(001)-oriented MgPd15Bi4 surface (space group P4/mmm) by ML-r2SCAN -> WF 4.27 eV
a-P0.7Nb0.3O1.8 on 4H-SiC by ML-r²SCAN with hybrid band edges (remark: a learned potential made the glass; this method failed a lab check) -> electron tunneling barrier 1.84 eV
TiN (110) contact to monolayer PtSe2 by ML-r²SCAN+rVV10 -> work of separation without relaxation 1.72 J m⁻²
As3Pt (space group Pm-3m), As migration by the vacancy mechanism, path: the easiest by ML-r²SCAN on a learned potential's paths -> migration barrier 0.81 eV
Y2MgNb2O5 (space group Pbam), 300 K by ML-r2SCAN -> κ_L (isotopically pure) 10.4 W m⁻¹ K⁻¹
Sc2GeTe4 (space group C2/m), substitutional Mg impurity at the Sc site (Mg_Sc) by an ML model of the study of a defect (r²SCAN+rVV10, against HSE06's band edges) (remark: further charges may be stable) -> E_form (mid-gap Fermi level, growth conditions favoring the defect) -0.03 eV
TaVO5 (space group P2_1/c) by ML-r²SCAN+U -> high-frequency dielectric constant 4.45
amorphous Y28Ti28Sc24Ni20 oxide by ML-r²SCAN+rVV10 (remark: a learned potential made the glass) -> mass density ρ_m 4.60 g/cm^3
MgSnSb2 (space group P-4m2), at 300 K by ML-r2SCAN -> κ_L (isotopically pure) 10.9 W m⁻¹ K⁻¹
amorphous S-Ge-Si (32 at.% Ge and 14 at.% Si, balance S) by ML-r²SCAN+D3 (remark: a learned potential made the glass) -> form. energy -0.33 eV atom⁻¹
Mg0.3125Zn0.6875O/In0.0625Al0.9375N on AlN(0001) by ML-HSE06 + spin-orbit coupling (remark: this method failed a lab check) -> hole barrier from Mg0.3125Zn0.6875O into In0.0625Al0.9375N 0.49 eV
YGa2 on α-Ga2O3(0001) by ML-r2SCAN -> interfacial energy γ -1.68 J m⁻²
GdB6/Si (001) by ML-r²SCAN with HSE06 band edges (remark: this method failed a lab check; 4f levels left out) -> electron barrier height 0.35 eV
Ti(HGdO4)2·H2O (space group P21/c) by ML-r²SCAN+rVV10 -> average electron effective mass 12.2 m_e
Re (0001)/MoB (112) interface by ML-r²SCAN+rVV10 (remark: this method failed a lab check) -> reversible work per unit area to separate the interface into two free surfaces 5.05 J m⁻²
Mg2Ti2NiIrPt2 (space group F-43m) by ML-r2SCAN -> K_0 173 GPa
(001)-oriented U2Nb6Co2Rh13Au surface (space group P4mm) by ML-r2SCAN -> E_surf 1.63 J m⁻²
C18H10S2 (space group P2_1/c) by ML-r²SCAN+rVV10 -> average electron effective mass 3.8 m_e
Ag (111) contact to monolayer WSe2 by ML-r²SCAN+rVV10 with HSE06 band edges (remark: this method failed a lab check) -> electron barrier height 0.53 eV
BeAl2GeN4 (space group I-42m), neutral Ge monovacancy (V_Ge), Ge-rich growth conditions by ML-r2SCAN -> E_form 8.10 eV
ZrAg3Ni2 (space group Pnma) by ML-r2SCAN -> plasma frequency ω_p 3.16 eV
TiNiGe (space group F-43m) by ML-r2SCAN -> high-frequency dielectric constant 20.4
CaGeN2 (001) with a V2AlC (0001) overlayer by ML-r²SCAN+rVV10 (remark: this method failed a lab check) -> work per unit area to separate the interface into two free surfaces 3.84 J m⁻²
NiO3 (space group P2_1/c), substitutional C impurity at the O site (C_O) by ML-r²SCAN+rVV10 with HSE06 band edges (remark: further charges may be stable) -> transition level ε(0/+) measured from the VBM 1.13 eV
Ag (001)/NaTaO3 (120) interface by ML-r²SCAN+rVV10 with HSE06 band edges -> electron barrier height 0.04 eV
Ca6Mg9As5N5 (space group P-43n) by ML-r2SCAN -> predicted VBM–CBM gap 1.81 eV
Sc3GaB4 (space group C2/m) by ML-r2SCAN -> predicted VBM–CBM gap 0.00 eV
Al2C2O7 (space group P2_1/c) by ML-r2SCAN (remark: without LO-TO splitting) -> highest phonon wavenumber at q = 0 (without LO–TO splitting) 1612 1/cm
Ru2SiO7 (space group C2/c) by ML-r²SCAN and r²SCAN+rVV10 -> high-frequency dielectric constant 11.9
Péligot's salt (potassium chlorochromate) by ML-r2SCAN -> high-frequency dielectric constant 2.67
amorphous Ga-Fe (32 at.% Fe, balance Ga) by ML-r2SCAN (remark: a learned potential made the glass) -> static relative permittivity 17.6
amorphous boron zinc phosphorus oxide (Zn/(B+Zn+P) = 0.26, P/(B+Zn+P) = 0.17) by ML-r2SCAN (remark: a learned potential made the glass) -> static relative permittivity 5.62